crystal; space group; theory; remark; result
cubic Ca (100)/monoclinic HfS3 (001) interface; -; ML-r2SCAN+rVV10 with HSE06 band edges; this method failed a lab check; electron barrier 0.00 eV
AsClO5; C2/c; ML-HSE06; -; predicted band gap 4.26 eV